Estimates, from a fitted model

Columns: ML-estimated heat of formation [eV per atom]; ML-estimated rigidity modulus [gigapascals]; ML-estimated thermal conductivity [W m⁻¹ K⁻¹]; ML-estimated melting point [kelvin]
SeCF$_{3}$: -1.29, 4.98, 1.67, 250
Zr$_{2}$Ge: -0.84, 85, 28.4, 2500
I-43d La$_{4}$Si$_{3}$: -0.75, 29.6, 1.27, 1600
Nb$_{13}$Sn$_{4}$: -0.16, 38.5, 11.1, 2100
K$_{2}$O$_{3}$: -1.09, 11.8, 1.70, 740
Na$_{2}$FeF$_{5}$: -2.81, 24.0, 2.99, 980
RbAl$_{2}$: -0.05, 17.0, 14.8, 890
I4/mcm Cl$_{2}$HLi: -1.40, 10.7, 1.63, 390
SnSbI: -0.27, 13.1, 1.87, 680
C2/c K$_{2}$W$_{2}$O$_{5}$: -2.11, 61, 5.3, 1600
Sc$_{5}$P$_{3}$: -1.39, 56, 4.05, 2200
B$_{2}$F$_{14}$MgRb$_{2}$Sn: -3.13, 14.6, 1.21, 740
MgNi3: -0.16, 58, 36.3, 1400
BaCl$_{2}$O$_{6}$: -0.89, 11.0, 1.56, 620
Ce$_{2}$TmAl$_{8}$Cu$_{6}$: -0.43, 57, 21.8, 1400
LiH$_{3}$F$_{4}$: -2.07, 12.4, 2.83, 330